{"formula": "ordered Zn₀.₂₅Mg₀.₇₅S (112̄0) surface", "sg": "R3m", "xc": "ML-r2SCAN+rVV10", "ionization energy [eV]": 6.50}
{"formula": "AcZrNbO6", "sg": "P-31c", "case": "(0001) surface", "xc": "ML-r2SCAN", "ionization energy [eV]": 5.03}
{"formula": "Mg7Cr4O19", "sg": "C2/m", "case": "(20-1) surface", "xc": "ML-r2SCAN+rVV10", "ionization energy [eV]": 7.40}
{"formula": "CrO₄₈Si₂₃ (11̄1) surface", "sg": "P1", "xc": "ML-r2SCAN", "ionization energy [eV]": 6.72}
{"formula": "Au₃Br₁₂Ga (010) surface", "sg": "P2₁2₁2", "xc": "ML-r2SCAN", "ionization energy [eV]": 7.12}
{"formula": "AgHg2InS4", "sg": "Pmn21", "case": "(010) surface", "xc": "ML-r2SCAN+rVV10", "ionization energy [eV]": 5.90}
{"formula": "KAgS2O7", "sg": "P-1", "case": "(010) surface", "xc": "ML-r2SCAN", "ionization energy [eV]": 6.68}
{"formula": "BaSb₂Se₄ (102) surface", "sg": "I4̄2d", "xc": "ML-r2SCAN", "ionization energy [eV]": 4.99}
{"formula": "Ag₂CsI₃ (211) surface", "sg": "Pnma", "xc": "ML-r2SCAN", "ionization energy [eV]": 5.62}
{"formula": "CuMgO₅Y₂ (013) surface", "sg": "Immm", "xc": "ML-r2SCAN", "ionization energy [eV]": 5.06}
{"formula": "Ca3Cd2Sc2As2O5", "sg": "I4/mmm", "case": "(101) surface", "xc": "ML-r2SCAN", "ionization energy [eV]": 3.22}
{"formula": "As₃CdIn₂PSi (110) surface", "sg": "I4̄2m", "xc": "ML-r2SCAN", "ionization energy [eV]": 5.33}